Estimated by a model fitted to DFT

crystal	method	remark	interface separation energy [J/m²]
R-3m CuFeO$_2$(01-12)/C2/m Ga$_2$O$_3$(100) interface	estimated r2SCAN+rVV10	-	1.69
P6$_3$/mmc C(0001)/P6$_3$mc CdSe(0001)A interface	estimated r2SCAN+rVV10	this method failed a lab check: work of separation	0.19
P4$_2$/mnm Ti$_2$N(110)/Fm-3m Al(111) interface	estimated r2SCAN+rVV10	-	3.29
P-3m1 Ta$_2$C(0001)/I-43d Cu$_{15}$Si$_4$(110) interface	estimated r2SCAN+rVV10	-	4.22
Fd-3m LuIr$_2$(110)/Pm-3m LaZn(110) interface	estimated r2SCAN+rVV10	-	3.76
P6$_3$/mmc NiAs(10-10)/P4/mbm Mo$_3$B$_2$(201) interface	estimated r2SCAN+rVV10	-	2.59
C2/m TaAs$_2$(10-1)/P6$_3$/mmc LaSeF(10-14) interface	estimated r2SCAN+rVV10	this method failed a lab check: work of separation	0.65
P6$_3$/mmc V$_2$GaC(10-10)/I-42d AgInS$_2$(101) interface	estimated r2SCAN+rVV10	this method failed a lab check: work of separation	1.16
Fd-3m Pd$_{13}$Te$_3$(111)/Pm-3m AuZn(110) interface	estimated r2SCAN+rVV10	-	2.97
Pnma YF$_3$(010)/P6$_2$22 CrSi$_2$(10-10) interface	estimated r2SCAN+rVV10	-	0.88
I4/m Nb$_4$N$_5$(100)/Cmcm YSi(001) interface	estimated r2SCAN+rVV10	-	2.04
Fd-3m Ge(110) on I4/mmm Li2CN2(101)	estimated r2SCAN+rVV10	-	0.53
Pm-3m Ti3InN(100) on Pm-3m SrMg(100)	estimated r2SCAN+rVV10	-	1.96
Cmcm CaTi$_2$O$_4$(001)/Fm-3m Cu(110) interface	estimated r2SCAN+rVV10	-	1.64
Pm-3m HfIr3(111) on P42/mnm NiF2(101)	estimated r2SCAN+rVV10	this method failed a lab check: work of separation	1.67
orthorhombic Ag2BaSnSe4(001) covered by cubic SrTe(100)	estimated r2SCAN+rVV10	-	0.35
R-3m RbSmSe$_2$(0001)/F-43m GaP(111)B interface	estimated r2SCAN+rVV10	-	0.51
Fm-3m ThSe(100)/P4/nmm NdOCl(001) interface	estimated r2SCAN+rVV10	this method failed a lab check: work of separation	0.86
I4/mmm Gd$_2$BiO$_2$(103)/P-6m2 WC(10-10) interface	estimated r2SCAN+rVV10	-	1.77
Fm-3m Co$_2$FeAl(100)/R-3m NaRhO$_2$(10-14) interface	estimated r2SCAN+rVV10	this method failed a lab check: work of separation	2.4
P213 FeSi(100) on Fm-3m PbTe(100)	estimated r2SCAN+rVV10	-	1.64
F-43m VFeSb(100)/Fdd2 Sr$_3$P$_4$(110) interface	estimated r2SCAN+rVV10	-	1.81
Pm-3m SrTl(110) on I4/mmm MoSi2(110)	estimated r2SCAN+rVV10	-	1.9
F-43m ScAuSn(110) on F-43m InSb(100)	estimated r2SCAN+rVV10	-	1.41